Estimates for ideal, clean interfaces

Calculations on Fm-3m Al(100) on Pm-3m NiAl(110) with surrogate r2SCAN+rVV10 yield a work of separation (WoS) of 2.85 J m-2.
Calculations on Fm-3m BaF2(110) on Fd-3m ZnRh2O4(110) with surrogate r2SCAN+rVV10 yield a work of separation (WoS) of 1.38 J m-2.
With surrogate r2SCAN+rVV10, we obtain for PtGe₂(101) (Pnnm) on an YIr₂(111) (Fd3̄m) substrate a work of separation (WoS) of 3.2 J m-2.
Calculations on MoB₂(011̄2) (R3̄m) on a NbTe₂(101̄) (C2/m) substrate with surrogate r2SCAN+rVV10 yield a work of separation (WoS) of 1.39 J m-2.
With surrogate r2SCAN+rVV10, we obtain for Fm-3m Pt(111) on R-3c NaNO3(10-11) (remark: this method failed a lab check: work of separation) a work of separation (WoS) of 0.47 J m-2.
Calculations on MnSb(101̄1) (P6₃/mmc) on a LaCu₂(101̄1) (P6/mmm) substrate with surrogate r2SCAN+rVV10 yield a work of separation (WoS) of 2.15 J m-2.
With surrogate r2SCAN+rVV10, we obtain for ScGe(001) (Cmcm) on a Ba₄Sb₂O(001) (I4/mmm) substrate (remark: this method failed a lab check: work of separation) a work of separation (WoS) of 1.04 J m-2.
With surrogate r2SCAN+rVV10, we obtain for MoO₂(100) (P4₂/mnm) on a BeTe(110) (F4̄3m) substrate (remark: this method failed a lab check: work of separation) a work of separation (WoS) of 0.81 J m-2.
Calculations on VB(010) (Cmcm) on an Y₂C(0001) (R3̄m) substrate with surrogate r2SCAN+rVV10 yield a work of separation (WoS) of 3.36 J m-2.
With surrogate r2SCAN+rVV10, we obtain for Mo₂B(211) (I4/mcm) on a TbZn(100) (Pm3̄m) substrate a work of separation (WoS) of 3.64 J m-2.
With surrogate r2SCAN+rVV10, we obtain for YPt₃(100) (Pm3̄m) on a MoSi₂(001) (I4/mmm) substrate a work of separation (WoS) of 4.66 J m-2.
With surrogate r2SCAN+rVV10, we obtain for a Ce(001)/WSi₂(001) stack (remark: this method has passed no lab check, and failed one on pairs that react) an interfacial cleavage energy of 3.47 J m-2.
Calculations on TiW(111) (Fd3̄m) [bcc (111)] on a LaCuO₃(011̄2) (R3̄c) substrate with surrogate r2SCAN+rVV10 yield a work of separation (WoS) of 8.18 J m-2.
With surrogate r2SCAN+rVV10, we obtain for Ta₂Si(112) (I4/mcm) on a PtSe₂(0001) (P3̄m1) substrate a work of separation (WoS) of 2.08 J m-2.
With surrogate r2SCAN+rVV10, we obtain for Pt(100) (Fm3̄m) on a ZrW₂(100) (Fd3̄m) substrate a work of separation (WoS) of 6.31 J m-2.
With surrogate r2SCAN+rVV10, we obtain for PdGe(101) (Pnma) on a Sr(101̄0) (P6₃/mmc) substrate a work of separation (WoS) of 2.18 J m-2.